Predictions of a model fitted to DFT for real and hypothetical materials (not calculations)

We ran ML-r²SCAN on the Ti-Co-Au compound Ti3Co2Au3 [P-62m, no. 189] and found that its ρ_0λ product is 19.9 ×10⁻¹⁶ Ω m².
When the (111) facet of aluminum scandium oxide AlScO4 [P21/c, no. 14] is calculated with ML-r²SCAN, the filled surface-state level above E_v is 0.336 eV.
We ran ML-r²SCAN on Co15Ni5C4 [P-3m1] and found that its magnitude of the spin polarisation of the Fermi-level density of states is 56.9 %.
We ran ML-r2SCAN+SOC on the rubidium potassium silver hydride Rb3KAg2H6 [P-3m1, no. 164] and found that its linear spin-splitting coefficient of the conduction band is 0.0000 eV Å.
When the La-Mg-In compound La4MgIn12 [P-4m2, no. 115] is calculated with ML-r²SCAN, the percentage of solar radiation absorbed by an opaque slab is 31.1 %.
When ZrGeTe3Se [Cmc21, no. 36] is calculated with ML-r2SCAN+rVV10 and r2SCAN, the largest squared electromechanical coupling factor for thickness-shear vibration is 1.8 %.
When a vacant O site (VO) in strontium tin oxide Sr6SnO8 [Fm-3m, no. 225] (at the defect's most favorable μ limit) is calculated with ML-r2SCAN with HSE06 band edges (remark: further charges may be stable), the E_f(q = +2, E_F = E_VBM) is -3.65 eV.
When the barium lead telluride BaPbTe4 [P4/nbm, no. 125] is calculated with ML-r2SCAN+rVV10, the highest LO phonon frequency at Γ is 155 cm^-1.
When C10H4S4 [C2221, no. 20] is calculated with ML-r2SCAN+rVV10 shifted to the HSE06 gap, the direct-transition absorption onset at α = 1 × 10⁴ cm⁻¹ is 3.81 eV.
When the Ca-Pd-In compound Ca3Pd2In3 [C2/m, no. 12] is calculated with ML-r²SCAN, the highest plasma frequency ω_p in any direction is 4.99 eV.
When CaHf2TiAl9Ru2 [R3m] is calculated with ML-r²SCAN, the hyperbolic bandwidth is 0.000 eV.
We ran ML-r²SCAN on Sc2GeAl [Pmmm, no. 47] and found that its mean sound speed is 4.08 km/s.